ML-r2SCAN meta-GGA gives rhombohedral Sn8GaRb5 [#166] an effective mass of electrons of 0.47 m_e.
ML-r2SCAN+rVV10 gives cubic potassium aluminate an effective mass of electrons of 0.45 m_e.